Values estimated by a neural network for possibly hypothetical materials (not simulated directly).

tetragonal Hf6CoZn (I4/mmm, #139) by ML-r2SCAN meta-GGA -> plasmonic quality factor −ε1/ε2 at 633 nm 0.09
orthorhombic Nb2RhIr3Cr6 (Immm, #71) by ML-r2SCAN meta-GGA -> plasmonic quality factor −ε1/ε2 at 633 nm 0.04
hexagonal Sc4RuGa3 (P-6, #174) by ML-r2SCAN meta-GGA -> plasmonic quality factor −ε1/ε2 at 633 nm 0.03
cubic Ba2RhBi3 (Fm-3m, #225) by ML-r2SCAN meta-GGA -> plasmonic quality factor −ε1/ε2 at 633 nm 0.33
Ba4Au (I-4m2) by ML-r2SCAN meta-GGA -> plasmonic quality factor −ε1/ε2 at 633 nm 0.87
tetragonal Ce2Pd4AlSi3 (P-4m2, #115) by ML-r2SCAN meta-GGA -> plasmonic quality factor −ε1/ε2 at 633 nm 0.28
tetragonal Eu6AlSi3 (P4/mbm, #127) by ML-r2SCAN meta-GGA -> plasmonic quality factor −ε1/ε2 at 633 nm 0.00
cubic RhBe4Ga (F-43m, #216) by ML-r2SCAN meta-GGA -> plasmonic quality factor −ε1/ε2 at 633 nm 0.01